Estimates from a network trained on simulations for known or invented materials (not calculations):

ML-r²SCAN+rVV10 with HSE06 band edges run on F-43m NbFeSb(100) on P-4m2 InGaAs2(100) [zincblende (110)] finished: ΔEv (NbFeSb relative to InGaAs2) = -0.20 eV